Estimates for ideal, clean interfaces

* D03 LaMg3(110) covered by face-centered cubic Al(110): estimated r²SCAN+rVV10 work of interfacial separation 1.9 J/m²
* Sc(0001)/TaSi2(0001): estimated r²SCAN+rVV10 (remark: this method has passed no lab check, and failed one on pairs that react) work of separation (WoS) 3.98 J/m²
* B1 HoAs(100) covered by bct In(101): estimated r²SCAN+rVV10 work of interfacial separation 0.91 J/m²
* tetragonal Ba2CaWO6(112) covered by cubic antiperovskite Ca3PN(110): estimated r²SCAN+rVV10 work of interfacial separation 0.82 J/m²
* orthorhombic BiTaO4(010) covered by hexagonal perovskite Ba5Ta4O15(0001): estimated r²SCAN+rVV10 work of interfacial separation 0.88 J/m²
* α-Ga(111) covered by cubic Laves phase MgCu2(111): estimated r²SCAN+rVV10 work of interfacial separation 2.6 J/m²
* orthorhombic Mo2C(111) covered by B2 LiTl(100): estimated r²SCAN+rVV10 work of interfacial separation 2.53 J/m²
* orthorhombic Sc2S3(001) covered by SnSe(100) (Pnma): estimated r²SCAN+rVV10 work of interfacial separation 0.49 J/m²
* tetragonal Hf5Te4(100) covered by cubic LaRh2(110): estimated r²SCAN+rVV10 work of interfacial separation 2.03 J/m²
* B1 MgO(100) covered by CsCl-type PrMg(100): estimated r²SCAN+rVV10 (remark: this method failed a lab check: work of separation) work of interfacial separation 0.65 J/m²
* rhombohedral CaPtF6(01-12) covered by hexagonal TiB2(0001): estimated r²SCAN+rVV10 (remark: this method failed a lab check: work of separation) work of interfacial separation 6.44 J/m²
* Cu3Au(111)/Si-ended Mo5Si3(110): estimated r²SCAN+rVV10 (remark: this method has passed no lab check, and failed one on pairs that react) work of separation (WoS) 2.68 J/m²
* tetragonal PbClF(001) covered by trigonal La2O3(0001): estimated r²SCAN+rVV10 work of interfacial separation 0.43 J/m²
* mullite-type Bi2Al4O9(010) covered by cubic FeCo(110): estimated r²SCAN+rVV10 (remark: this method failed a lab check: work of separation) work of interfacial separation 0.56 J/m²
* monoclinic In2Ge2O7(110) covered by cubic Ge(100): estimated r²SCAN+rVV10 work of interfacial separation 1.3 J/m²
* B1 TbTe(100) covered by cubic SrMg(111): estimated r²SCAN+rVV10 work of interfacial separation 0.93 J/m²
* CsCl-type VTc(100) covered by cubic YP(100): estimated r²SCAN+rVV10 work of interfacial separation 2.85 J/m²
* Fd-3m Bi2Ru2O7(111) on Fm-3m Ag(111): estimated r²SCAN+rVV10 work of interfacial separation 1.15 J/m²
* monoclinic CoGe(100) covered by tetragonal Y2BiO2(001): estimated r²SCAN+rVV10 work of interfacial separation 2.99 J/m²
* trigonal Li2ZrF6(10-10) covered by monoclinic HgCdO2(11-1): estimated r²SCAN+rVV10 work of interfacial separation 0.64 J/m²
* orthorhombic ZnCl2(100) covered by hexagonal Co(10-10): estimated r²SCAN+rVV10 (remark: this method failed a lab check: work of separation) work of interfacial separation 1.11 J/m²
* cubic ScAl3(100) covered by marcasite-type NiSb2(101): estimated r²SCAN+rVV10 work of interfacial separation 1.81 J/m²
* Sb(0001)/CdF2(110): estimated r²SCAN+rVV10 (remark: this method failed a lab check: a work of adhesion's change between two substrates) work of separation (WoS) 0.54 J/m²
* tetragonal AgTaF6(001) covered by tetragonal Ta4N5(001): estimated r²SCAN+rVV10 (remark: this method failed a lab check: work of separation) work of interfacial separation 1.4 J/m²